Values estimated by a neural network for known or invented materials (not simulated directly)

Y2Ru9B (P6/mmm) by ML-r2SCAN => ΔHf -0.12 eV/atom
Ta2Si on AlSb(110) by ML-r2SCAN with HSE06 band edges (remark: this method failed a lab check) => n-type SBH 0.83 eV
Pbcn W2C(010) on P42/mnm SnO2(110), fit 3 by ML-r2SCAN+rVV10 with HSE06 band edges (remark: this method failed a lab check) => n-type SBH -0.32 eV
largely disordered PdY gate electrode on a-Al2O3, with 7 O/nm² at the interface by ML-r2SCAN (remark: a learned potential made the glass) => unrelaxed work of separation 3.31 J/m^2
Na2W2O7 (Pnma) by ML-HSE06 => ΔHf -2.14 eV/atom
orthorhombic BiS3 (Pmmm) by ML-r2SCAN+rVV10 => estimated band-gap energy 0.00 eV
Na17N6H (P31m), (10-10) surface by ML-r2SCAN => surface formation energy 0.27 J/m^2
tetragonal Zr24Co2Si9Rh (P4/nnc) by ML-r2SCAN => modulus of elasticity in shear 65 GPa
orthorhombic CaLaCuSi3 (Fmmm) by ML-r2SCAN => bulk modulus 83 GPa
bilayer of GeInP2Se6 by ML-r2SCAN+rVV10 (remark: this method failed a lab check) => interlayer separation energy 0.264 J/m^2
In (Im-3m), dilute Al solute by ML-r2SCAN => solution energy relative to the elemental solute 0.50 eV
cubic ScIn3Sb4 (P-43m), neutral V_Sc center, Sc-rich limit by ML-r2SCAN+rVV10 => energy of formation 3.67 eV
monoclinic Ni2MnSe3 (P21/m) by ML-r2SCAN (remark: without LO-TO splitting) => top zone-centre optical mode 282 cm⁻¹
RbErS2(0001)/InN(10-10) by ML-r2SCAN+rVV10 with HSE06 band edges (remark: 4f levels left out) => valence band offset (RbErS2 relative to InN) 1.05 eV
MnW2O5 (Pbcn) by ML-r2SCAN+U => estimated band-gap energy 1.37 eV
orthorhombic La2SnTe3Pd3Se6 (Pmm2) by ML-HSE06 => estimated band-gap energy 0.00 eV
Sn(100)/In6S7(100) by ML-r2SCAN+rVV10 (remark: this method failed a lab check) => work of interfacial separation 0.60 J/m^2
tetragonal AgCuF3 (P4/mbm) by ML-r2SCAN => modulus of elasticity in shear 20.5 GPa
tetragonal ZrGa2PtAu7 (P4mm) by ML-r2SCAN => Drude plasma frequency 4.72 eV
cubic Ta (Im-3m), titanium dissolved at low concentration by ML-r2SCAN => solution energy relative to the elemental solute 0.30 eV
NbTi gate electrode on a-ZrO2 by ML-r2SCAN (remark: a learned potential made the glass; this method failed a lab check) => effective work function of the metal on the dielectric 3.83 eV
Sr3Au gate electrode on a-ZrO2 by ML-r2SCAN (remark: a learned potential made the glass; this method failed a lab check) => effective work function of the metal on the dielectric 3.54 eV
orthorhombic FeSe2 (Pbca), at T = 300 K by ML-r2SCAN+rVV10 => lattice thermal conductivity without isotope scattering 23.4 W m-1 K-1
triclinic C8H21Cl2NOPdS2 (P-1) by ML-r2SCAN+rVV10 => valence-band hole effective mass 18.3 m₀
cubic CoHf2N4 (Fd-3m) by ML-r2SCAN => modulus of elasticity in shear 102 GPa
MgS0.9375Se0.0625/In0.125Ga0.875As0.5625P0.4375 on Zn0.3125Cd0.6875Se(110) by ML-HSE06 + SOC (remark: this method failed a lab check) => valence band offset (MgS0.9375Se0.0625 relative to In0.125Ga0.875As0.5625P0.4375) -2.07 eV
MgNi2Pt3 (P-3m1), (0001) surface by ML-r2SCAN => DFT-r2SCAN adsorption energy of atomic fluorine 0.48 eV
orthorhombic Pb3CaO4 (Cmmm), V_Ca center, in the growth regime where the defect forms most readily by ML-r2SCAN with HSE06 band edges (remark: further charges may be stable) => defect formation energy at mid-gap 0.77 eV
MgTiNi2Sb2 (I-42d) by ML-r2SCAN+rVV10 (remark: without LO-TO splitting) => top zone-centre optical mode 286 cm⁻¹
triclinic Cu2Cr4O13 (P-1) by ML-r2SCAN => estimated band-gap energy 0.47 eV
hexagonal ScZnGa(10-12) slab (P63/mmc) by ML-r2SCAN => vacuum work function 3.84 eV
trigonal GeAsPo3 (P-31m), pair of As_Po and Po_As antisite defects, charge: 0 by ML-r2SCAN+rVV10 => energy required to interchange two atoms on nearby lattice sites 0.19 eV